ML-DFT-PBEsol gives W₆ScO₁₂ (R3) a compression modulus of 144 GPa.

ML-DFT-r2SCAN predicts that Re₂PdTi (Fm3̄m) has a compression modulus of 277 GPa.